Approximate values from a learned model for real and hypothetical materials (not first-principles results)

Calculations on ScSbS3 (space group R-3m) with ML-r2SCAN meta-GGA yield a conduction-band effective mass of 0.70 mₑ.
With ML-r2SCAN+rVV10, we obtain for MnTa2S6 (space group P-1) a conduction-band effective mass of 1.08 mₑ.
Calculations on CH3N4KO2 (space group P21/c) with ML-r2SCAN+rVV10 yield a conduction-band effective mass of 10.9 mₑ.
With ML-r2SCAN+rVV10, we obtain for Rb3NpPu2Te6 (space group P32) a conduction-band effective mass of 16.3 mₑ.
With ML-r2SCAN+rVV10, we obtain for Y3TlTe6 (space group R3m) a conduction-band effective mass of 0.44 mₑ.
Calculations on AuInSe2 (space group I-42m) with ML-r2SCAN meta-GGA yield a conduction-band effective mass of 0.37 mₑ.
With ML-r2SCAN meta-GGA, we obtain for Li2Al2W3TeO16 (space group P2) a conduction-band effective mass of 2.56 mₑ.
With ML-r2SCAN+U, we obtain for MnAs4O11 (space group P-1) a conduction-band effective mass of 0.47 mₑ.
With ML-r2SCAN meta-GGA, we obtain for cesium hexafluorozirconate (Cs2ZrF6) (space group C2/m) a conduction-band effective mass of 6.1 mₑ.
Calculations on CsNbBrOF3 (space group Cc) with ML-r2SCAN meta-GGA yield a conduction-band effective mass of 7.0 mₑ.
With ML-r2SCAN+U, we obtain for Ni3As3P3O20 (space group P-1) a conduction-band effective mass of 11.7 mₑ.
Calculations on LiSrGdS3 (space group C2/m) with ML-r2SCAN+rVV10 yield a conduction-band effective mass of 0.48 mₑ.
With ML-r2SCAN+U, we obtain for NiFeInO4 (space group Pc) a conduction-band effective mass of 4.2 mₑ.
Calculations on NbWO5 (space group C2/c) with ML-r2SCAN+U yield a conduction-band effective mass of 0.77 mₑ.
Calculations on KVO(SeO4)2 (space group P212121) with ML-r2SCAN meta-GGA yield a conduction-band effective mass of 3.5 mₑ.
Calculations on La2DyScSe6 (space group P21/c) with ML-r2SCAN+rVV10 yield a conduction-band effective mass of 1.25 mₑ.
With ML-r2SCAN+rVV10, we obtain for C12H8PNO2 (space group Fdd2) a conduction-band effective mass of 6.1 mₑ.
Calculations on C34H20Cl4O2 (space group P-1) with ML-r2SCAN+rVV10 yield a conduction-band effective mass of 5.8 mₑ.
With ML-r2SCAN meta-GGA, we obtain for MgP2 (space group C2/c) a conduction-band effective mass of 0.39 mₑ.
With ML-r2SCAN meta-GGA, we obtain for Sn3(VO4)2 (space group P42/mmc) a conduction-band effective mass of 4.0 mₑ.
Calculations on Rb6Na3LuSc2As6 (space group Fdd2) with ML-r2SCAN+rVV10 yield a conduction-band effective mass of 0.73 mₑ.
Calculations on Ba2YFe3Se8 (space group P4/mmm) with ML-r2SCAN+U yield a conduction-band effective mass of 2.39 mₑ.
With ML-r2SCAN+rVV10, we obtain for CaMgCdCl6 (space group P-31c) a conduction-band effective mass of 0.55 mₑ.
Calculations on Sr2HfSe4 (space group P21/m) with ML-r2SCAN+rVV10 yield a conduction-band effective mass of 0.77 mₑ.
With ML-r2SCAN meta-GGA, we obtain for BaMg2O3 (space group Cmc21) a conduction-band effective mass of 0.48 mₑ.
Calculations on PbTeF6 (space group P21/c) with ML-r2SCAN+U yield a conduction-band effective mass of 1.68 mₑ.
With ML-r2SCAN+U+rVV10, we obtain for KPaBr6 (space group Pm) a conduction-band effective mass of 34 mₑ.
Calculations on Ag5YTe4 (space group Immm) with ML-r2SCAN meta-GGA yield a conduction-band effective mass of 0.141 mₑ.
With ML-r2SCAN+U, we obtain for Hf2TiO5 (space group P4/mnc) a conduction-band effective mass of 1.24 mₑ.
With ML-r2SCAN+rVV10, we obtain for C6H16Cu2N2O12 (space group P-1) a conduction-band effective mass of 26.4 mₑ.
With ML-r2SCAN+rVV10, we obtain for Cd2SnGeN4 (space group Pc) a conduction-band effective mass of 0.120 mₑ.
Calculations on manganese thiogallate (MnGa2S4) (space group P-42m) with ML-r2SCAN meta-GGA yield a conduction-band effective mass of 0.38 mₑ.